Machine-learning estimates, not calculations

monoclinic ZrO2, V_Zr-Na_i complex by surrogate HSE06 => neutral-state association energy 5.2 eV
3C-SiC, Ru on C's site next to Ti on Si's site by surrogate HSE06 => binding energy (positive if they attract) (Fermi level at mid-gap) 0.69 eV
w-AlN, Hf_Al-Ni_i complex by surrogate HSE06 => binding energy for Hf_Al(-1) + Ni_i(0) → Hf_Al–Ni_i(-1) 1.04 eV
hexagonal GaN, Mn on Ga's site next to interstitial Mn by ML-predicted HSE06 => complex binding energy with E_F at the conduction band's bottom 0.98 eV
alpha-quartz GeO2 (P3121), Na on Ge's site next to interstitial Co by ML-predicted HSE06 => neutral-state association energy 7.16 eV
zinc-blende CdTe (F-43m), single Y atom replacing Cd paired with Si at a site normally held by Cd at nearest-neighbour distance by surrogate HSE06 (remark: shallow levels aren't counted) => depth of the +3/+1 level below the CBM 0.51 eV
ferroelectric orthorhombic HfO2, extra O atom between lattice sites in the first coordination shell of a single In atom replacing Hf by surrogate HSE06 => fixed-charge binding energy (q = +1) 0.74 eV
α-quartz SiO2, copper substituting for silicon next to strontium on the silicon site by ML-estimated HSE06 (remark: shallow levels aren't counted) => energy of the -2/-3 transition below the conduction band bottom 3.3 eV
zinc-blende GaAs (F-43m), Fe on Ga's site next to interstitial vanadium (V, which isn't a vacancy) by ML-predicted HSE => pairing energy for (Fe_Ga–vanadiumᵢ) (q = 0) from Fe_Ga (q = -1) + vanadiumᵢ (q = +1) (positive = bound) 0.77 eV
B4 ZnO, C at a site normally held by O directly beside an interstitial Li atom by ML-predicted HSE06 (remark: shallow levels aren't counted) => energy of the +3/+1 transition above the valence band top 0.4 eV
zinc-blende SiGe (F-43m), N_Si-Be_i pair, an ordered alloy by surrogate HSE06 => binding energy for N_Si(+1) + Be_i(0) → N_Si–Be_i(+1) 1.6 eV
corundum (Al2O3), Fe occupying one Al site and Cd substituting for Al side by side by ML-estimated HSE06 => complex binding energy, Cd_Al(-1) + Fe_Al(+1) → Cd_Al–Fe_Al(0) 0.75 eV
beta-Si$_3$N$_4$, Mg on the Si site complexed with the vanadium interstitial by estimated HSE (remark: shallow levels aren't counted) => transition level above valence band (-1/-2) 5.08 eV
diamond, Sb on C's site next to interstitial Cr by ML-HSE06 (remark: shallow levels aren't counted) => transition level below conduction band (+1/0) 1.93 eV
BAs (F-43m), interstitial Ti diffusion, zinc-blende, charge +2 by ML-r2SCAN => rate-limiting migration barrier 1.78 eV
β-Ga2O3, As on O's site next to Ti on Ga's site by ML-predicted HSE06 => pair binding energy (As_O(-1) + Ti_Ga(0) → As_O–Ti_Ga(-1)) -0.02 eV